Surrogate-model predictions

monoclinic ZrO2 (space group P21/c), Be on Zr's site next to W on Zr's site by ML-HSE06 hybrid DFT (remark: shallow levels aren't counted) → transition level above valence band (-1/-2) 4.02 eV
4H-SiC (space group P63mc), N on C's site next to Sr on Si's site by ML-HSE06 hybrid DFT → binding energy (positive if they attract) (N_C(+1) + Sr_Si(0) → N_C–Sr_Si(+1)) 1.4 eV
monoclinic HfO2 (space group P21/c), Be on Hf's site next to Sc on Hf's site by ML-estimated HSE06 hybrid DFT (remark: shallow levels aren't counted) → transition level above valence band (0/-1) 1.04 eV
tin(IV) oxide (space group P4_2/mnm), Re interstitial migration, rutile, 1+ charge state by estimated r2SCAN meta-GGA → migration barrier 1.68 eV
h-boron nitride, Ta dopant on a B site next to a Hf dopant on a B site by estimated HSE06 hybrid DFT → binding energy (positive if they attract) (Hf_B(+1) + Ta_B(+2) → Hf_B–Ta_B(+3)) -1 eV
alpha-tin(II) oxide (space group P4/nmm), F interstitial defect next to a Si dopant on a Sn site by surrogate HSE06 hybrid DFT (remark: shallow levels aren't counted) → transition level above valence band (0/-1) 0.33 eV
diamond cubic Si (space group Fd-3m), Se on Si's site next to interstitial Na by ML-predicted HSE06 hybrid DFT (remark: shallow levels aren't counted) → transition level above valence band (+2/+1) 0.21 eV
HfSiO4 (space group I41/amd), Ge on Si's site next to interstitial Cu by estimated HSE06 hybrid DFT → binding energy (positive if they attract) (Ge_Si(0) + Cu_i(-1) → Ge_Si–Cu_i(-1)) 1.62 eV
alpha-Al2O3 (space group R-3c), Be on Al's site next to Be on Al's site by estimated HSE06 hybrid DFT → binding energy (positive if they attract) (between neutral defects) 0.83 eV
bixbyite In2O3 (space group Ia-3), Ti on In's site next to interstitial Fe by ML-estimated HSE06 hybrid DFT → binding energy (positive if they attract) (Ti_In(+1) + Fe_i(+2) → Ti_In–Fe_i(+3)) -0.42 eV
alpha-quartz silicon(IV) oxide (space group P3_221), Zn dopant on a Si site next to a Ca dopant on a Si site by surrogate HSE06 hybrid DFT (remark: shallow levels aren't counted) → transition level above valence band (+2/+1) 0.09 eV
beta-gallium sesquioxide, F interstitial defect next to a Be dopant on a Ga site by estimated HSE06 hybrid DFT → binding energy (positive if they attract) (Be_Ga(-1) + F_i(-1) → Be_Ga–F_i(-2)) -0.2 eV
wurtzite gallium mononitride (space group P6_3mc), Ni interstitial defect next to an As dopant on a N site by estimated HSE06 hybrid DFT (remark: shallow levels aren't counted) → transition level above valence band (+1/0) 1.89 eV
HfZrO4 (space group Pc), Al on Zr's site next to a vacancy of O, an ordered alloy by estimated HSE06 hybrid DFT (remark: shallow levels aren't counted) → transition level below conduction band (+1/0) 1.36 eV
zinc-blende indium monophosphide, missing In atom next to a Ca dopant on an In site by ML-predicted HSE06 hybrid DFT → binding energy (positive if they attract) (Ca_In(-1) + v_In(-1) → Ca_In–v_In(-2)) 0.13 eV
molybdenite (moly disulfide) (space group P6_3/mmc), O dopant on a S site next to a Cl dopant on a S site by ML-predicted HSE06 hybrid DFT → binding energy (positive if they attract) (Cl_S(0) + O_S(0) → Cl_S–O_S(0)) 0.17 eV